## a-Al0.5Ta0.5O1.71N0.19/GaN gate stack
ML-r2SCAN with hybrid band edges results
remark: a learned potential made the glass; this method failed a lab check
conduction band discontinuity ΔEc (positive if higher in Al0.5Ta0.5O1.71N0.19): 1.58 eV

## Ba2V2O7 (space group P21/c, No. 14), point defect Va_V
ML-HSE06 results
remark: further charges may be stable
trap level Et − Ev (0/1−): 2.82 eV

## Mg2Sn (space group Fm-3m), interstitial Sn
ML-r2SCAN with HSE06 band edges results
remark: further charges may be stable
trap level Et − Ev (1+/0): 0.24 eV

## CuNiZn (space group I4mm)
ML-r2SCAN results
plasma energy: 6.96 eV

## NaYS2 (space group R-3m)
ML-r2SCAN+rVV10 results
remark: without LO-TO splitting
highest Γ-point phonon frequency: 290 cm⁻¹

## In0.75Al0.25As0.3125P0.125Sb0.5625/MgTe on CdTe(110)
ML-HSE06 with spin–orbit coupling results
remark: this method failed a lab check
valence band discontinuity ΔEv (positive if higher in In0.75Al0.25As0.3125P0.125Sb0.5625): 1.27 eV

## amorphous Ca0.6Hf0.4O1.02P0.25 on 4H-SiC
ML-r2SCAN with hybrid band edges results
remark: a learned potential made the glass; this method failed a lab check
conduction band discontinuity ΔEc (positive if higher in Ca0.6Hf0.4O1.02P0.25): -0.01 eV

## monolayer HfSe2 on Pd(111)
ML-r2SCAN+rVV10 results
unrelaxed work of separation W_sep: 1.23 J m-2

## interface between HfTi and a-ZrO2
ML-r2SCAN results
remark: a learned potential made the glass; this method failed a lab check
Φm,eff: 3.73 eV

## largely disordered SrTl on amorphous SiO2
ML-r2SCAN results
remark: a learned potential made the glass
unrelaxed work of separation: 2.25 J m-2

## HfLuAlOxNy glass (Hf:Lu:Al = 51:27:22, O:N = 50:50)
ML-r2SCAN+rVV10 results
remark: a learned potential made the glass
modulus of elasticity in tension: 150 GPa

## Y4PSe3 (space group Cmmm, No. 65)
ML-r2SCAN+rVV10 results
plasma energy: 4.07 eV

## Si0.68Ti0.18Mg0.09Hf0.05O1.91 glass
ML-r2SCAN+rVV10 results
remark: a learned potential made the glass
dens.: 2.84 g cm⁻³

## CuPd (110) in contact with Sc2O3 (110)
ML-r2SCAN+rVV10 results
remark: this method failed a lab check
work of separation W_sep: 1.28 J m-2

## amorphous Si0.9Mg0.1O1.9 on monolayer WSe2
ML-r2SCAN with hybrid band edges results
remark: a learned potential made the glass; this method failed a lab check
conduction band discontinuity ΔEc (positive if higher in Si0.9Mg0.1O1.9): 2.14 eV

## monolayer GeSe on Re(0001)
ML-r2SCAN+rVV10 with HSE06 band edges results
remark: this method failed a lab check
Schottky barrier Φn: 0.90 eV